Predictions of a model fitted to DFT for known or invented materials.

* Hf0.85La0.11Lu0.04OxNy glass (N/(N+O) = 0.5): ML-r2SCAN (remark: a learned potential made the glass) εs 24.7
* Si0.5P0.45Al0.05O2.2 glass: ML-r2SCAN (remark: a learned potential made the glass) εs 4.29
* Ga0.55Sn0.31In0.14O1.655 glass: ML-r2SCAN (remark: a learned potential made the glass) εs 13.3
* Zn0.61Hf0.21Ti0.18O1.39 glass: ML-r2SCAN (remark: a learned potential made the glass) εs 17.8
* La0.54Mg0.46OxNy glass (N/(N+O) = 0.35): ML-r2SCAN (remark: a learned potential made the glass) εs 23.3
* W0.38Ca0.35Hf0.27O2.03 glass: ML-r2SCAN (remark: a learned potential made the glass) εs 12.7
* Hf0.77P0.19K0.04O2.035 glass: ML-r2SCAN (remark: a learned potential made the glass) εs 13.9
* As29Se19Si52 glass: ML-r2SCAN (remark: a learned potential made the glass) εs 11.3
* amorphous Zr91Zn9 oxide: ML-r2SCAN (remark: a learned potential made the glass) εs 23.8
* Ge44Sb23Se33 glass: ML-r2SCAN (remark: a learned potential made the glass) εs 25.9
* amorphous Al66P34 oxide: ML-r2SCAN (remark: a learned potential made the glass) εs 6.02
* amorphous Ta84Si12La4 oxide: ML-r2SCAN (remark: a learned potential made the glass) εs 16.3
* Si0.54Hf0.17La0.17Ti0.12O1.915 glass: ML-r2SCAN (remark: a learned potential made the glass) εs 10.4
* amorphous Si69Ga31 oxide: ML-r2SCAN (remark: a learned potential made the glass) εs 5.20
* amorphous Hf87Ti13 oxide: ML-r2SCAN (remark: a learned potential made the glass) εs 20.2
* Y0.4Zr0.33Hf0.27O1.8 glass: ML-r2SCAN (remark: a learned potential made the glass) εs 20.8
* amorphous Hf45B25Pb19Sc11 oxide: ML-r2SCAN (remark: a learned potential made the glass) εs 16.3
* amorphous Zn71In13Hf12Ag4 oxide: ML-r2SCAN (remark: a learned potential made the glass) εs 14.7
* Al0.48Hf0.35Si0.17OxNy glass (N/(N+O) = 0.85): ML-r2SCAN (remark: a learned potential made the glass) εs 15.2
* Ge0.69Zn0.24Ga0.04Mg0.03O1.71 glass: ML-r2SCAN (remark: a learned potential made the glass) εs 8.6
* As19Se27Sn35Te19 glass: ML-r2SCAN (remark: a learned potential made the glass) εs 32.1
* Si0.88Ti0.06B0.06OxNy glass (N/(N+O) = 0.74): ML-r2SCAN (remark: a learned potential made the glass) εs 8.0
* Si0.51Ba0.42Al0.07O1.545 glass: ML-r2SCAN (remark: a learned potential made the glass) εs 9.8
* amorphous Ge22Se72As6: ML-r2SCAN (remark: a learned potential made the glass) εs 8.0